Estimated by a model fitted to DFT

## TbHg(111) on top of CdTe(110)
ML-r²SCAN+rVV10 results
remark: this method failed a lab check: work of separation
work of separation: 1.7 J/m2

## LuMg(100) on top of RbCaF3(110)
ML-r²SCAN+rVV10 results
remark: this method failed a lab check: work of separation
work of separation: 1.23 J/m2

## SnSe2(0001) on top of SnTe(100)
ML-r²SCAN+rVV10 results
work of separation: 0.35 J/m2

## Ce(001) on B-ended ScB2(0001) (aluminium diboride structure)
ML-r²SCAN+rVV10 results
remark: this method has passed no lab check, and failed one on pairs that react
work of separation: 5.12 J/m2

## PtCoO2(0001) on top of CdP2(110)
ML-r²SCAN+rVV10 results
remark: this method failed a lab check: work of separation
work of separation: 3.6 J/m2

## Pnnm FeP2(101) on P4/nmm NdOCl(001)
ML-r²SCAN+rVV10 results
work of separation: 0.58 J/m2

## RuB2(110) on top of PtSn(10-10)
ML-r²SCAN+rVV10 results
work of separation: 2.15 J/m2

## CoSi(100) on top of Cr(111)
ML-r²SCAN+rVV10 results
work of separation: 3.7 J/m2

## Pm-3m NiAl(110) on Pm-3m KZnF3(110)
ML-r²SCAN+rVV10 results
remark: this method failed a lab check: work of separation
work of separation: 0.81 J/m2

## Ti3Se4(10-10) on top of trigonal La2O3(0001)
ML-r²SCAN+rVV10 results
remark: this method failed a lab check: work of separation
work of separation: 1.33 J/m2

## Y2BiO2(001) on top of Pt2Si3(10-10)
ML-r²SCAN+rVV10 results
work of separation: 2.45 J/m2

## Pm-3n Nb3Pt(111) on R-3m PtCoO2(0001)
ML-r²SCAN+rVV10 results
work of separation: 6.34 J/m2

## Zr(10-11) on top of YB2(11-20)
ML-r²SCAN+rVV10 results
work of separation: 3.46 J/m2

## YPd3(111) on top of Lu(0001)
ML-r²SCAN+rVV10 results
work of separation: 3.46 J/m2

## Pm-3n V3Si(110) on Pnma Ca3AsN(100)
ML-r²SCAN+rVV10 results
remark: this method failed a lab check: work of separation
work of separation: 2.67 J/m2

## F-43m TbNiSb(110) on R-3m KNdTe2(10-14)
ML-r²SCAN+rVV10 results
work of separation: 0.89 J/m2